Estimates, from a fitted model

ML-estimated E_g [eV]
EuTmAgS2.9O0.1 2.0
CeSnAsS5 1.7
Li2SiWO6 4.2
Ga0.1Si0.9 1.0
Ag3SBr0.43I0.57 1.0
Ba3SnAs2S8 1.9
InO6SbBa0.5Sr1.5 3.9
SrCu3H6I2O6 2.4
R-3c Ba3LaBi0.8Y0.2S6 2.1
Cmcm TlCuSnS3 1.3
K1.9Cs0.1WO4 (potassium cesium tungsten oxide) 5.5
SrCuTi4O10 2.1
CdSe0.17S0.83 2.2
CsPb0.2Sn0.8Br3 (cesium lead tin bromide) 1.8
La2In0.7Sc0.3TaO7 4.1
Rb3Cd2Br7 4.0
Li2NiPdSe4 (lithium nickel palladium selenide) (I-4) 0.51
CsBe2Zn2HO5 4.7
Rb6Ba4K12Se13 (rubidium barium potassium selenide) 3.0
Er0.05Ho0.95MnO3 (erbium holmium manganese oxide) 1.3
SmP2RhO8 2.6
In2(SnN2)3 1.5
Na2Cd(SeO3)2 4.7
Zn2CuGeO5 3.1
Zn2PCl 2.7
SnN 0.9
K3EuHAu3Br13 1.4
Sn2SbO1.54Te0.46I3 1.4
Co0.5In1.5O3 (cobalt indium oxide) 2.2
Ag1.42Cu1.58PS4 2.4
Cd2HgTe3 0.67
Rb4Li2EuSnS6 2.0